Values estimated by a neural network for materials that may not exist (not first-principles results)

Task: estimate the ML-r2SCAN result for Th6Fe2AuC6 (space group I4/mmm).
Answer: shear modulus 64 GPa

Task: estimate the ML-r2SCAN result for a neutral Pd monovacancy (V_Pd) in MnPd4Au4 (space group I4/mmm) (at the Pd-rich extreme).
Answer: defect formation energy 1.07 eV

Task: estimate the ML-r2SCAN result for AlN(10-10) contacted by Sc5Pb3.
Answer: interface energy 1.21 J/m²

Task: estimate the ML model of the study of adsorption in HSE06+D4 (starting from r²SCAN+rVV10's structures) result for the (20-1) Sr8NiCu2 surface (space group C2/m).
Answer: adsorption energy of HCOO by HSE06+D4 -3.56 eV

Q: What does ML-r²SCAN with HSE06's shift give for Ta18.7Ti9.5Al2.5O69.4 glass (remark: a learned potential made the glass; this method failed a lab check)?
A: The predicted Tauc gap is 4.36 eV.

Q: What does ML-r2SCAN give for Li2Mg5P4 (space group Pc) (temperature: 300)?
A: The mean lattice thermal conductivity with one isotope of each element at 300 K by the Boltzmann equation in r2SCAN is 2.21 W/(m K).

Task: estimate the ML-r²SCAN+rVV10 result for orthorhombic W2C(010) on tetragonal SnO2(100) (remark: this method failed a lab check).
Answer: work of separation 3.51 J/m²

Q: What does ML-r2SCAN give for Tl2Nb3HS6 (space group P63/mcm)?
A: The predicted band gap is 0.00 eV.